Formula & Space group & Theory & Remark & Result \\
\hline
Nb8Tl21Sn3Au8 & P42/mnm & ML-r²SCAN & - & predicted E_gap 0.00 eV \\
GaCr3HfSe8 & No. 160 & ML-HSE06+D3 & - & E_f -0.94 eV/atom \\
CsRb2Ge2Br7 & No. 12 & ML-HSE06 & - & predicted E_gap 1.65 eV \\
titanium carbide (100) (Fm-3m)/boron nitride (0001) (P6_3/mmc) Schottky contact & - & ML-r2SCAN+rVV10 with HSE06 band edges & this method failed a lab check & ΦBn 3.08 eV \\